Predictions of a model fitted to DFT for materials that may not exist (not calculations)

ML-r2SCAN+rVV10 with HSE06 band edges run on YZn(100) [Pm-3m]/YCuS2(100) [Pnma] stack, coincidence cell 2 (remark: this method failed a lab check) finished: n-type Schottky barrier height = 0.46 eV
ML-r2SCAN+rVV10 with HSE06 band edges run on Pnma BiCuS2(001) on Immm Na2PtO2(001) finished: valence band offset (BiCuS2 relative to Na2PtO2) = -0.65 eV